Estimates, from a fitted model

# ML-estimated atomic volume [Å³]; ML-estimated formation energy [eV per atom]; ML-estimated coefficient of thermal conductivity [W/(m K)]; ML-estimated Debye temperature θ_D [kelvins]
Ce4Mo2N11 13.1 -1.13 7.9 410
Ba3VTeH8BrO5 (#2) 15.1 -1.66 1.20 260
C7H5Cl2As2Re 15.0 0.02 2.48 190
K3VH2Si2O10 13.6 -2.41 1.54 390
KTbSe2 29 -2.00 2.67 240
Ca2Al9Pd3 17.4 -0.62 25.6 440
BaCCl2H12O11P2 11.3 -1.53 1.08 310
V4H14PbN2Cl4F2 12.0 -0.74 1.24 290
La2Eu3Bi5Mo2O21 14.8 -2.46 1.56 310
Cs3Zr7MnCl20 27 -2.07 1.06 200
C20H13Cl2Tc 11.3 0.06 3.49 260
NaTl3I5 39 -0.78 0.279 100
Mg2SeO3F2 11.8 -2.62 3.03 490
RbB3H12O2 10.2 -0.55 1.81 290
FeMoH11Pb5NO7 (#4) 12.8 -0.73 1.01 200
Yb6PdCl10 26 -2.40 0.94 200